According to ML-r2SCAN+rVV10, Br2C16F14N4OZn (P-1, no. 2) has a predicted bandgap of 2.81 eV. At the ML-r2SCAN level, In8Rh5 (P-1, no. 2) shows a predicted bandgap of 0.00 eV. According to ML-r2SCAN, AuPoF6 (P-31c) has a predicted bandgap of 0.83 eV. According to ML-r2SCAN+U, CuScTi11O24 (P21/m) has a predicted bandgap of 0.70 eV.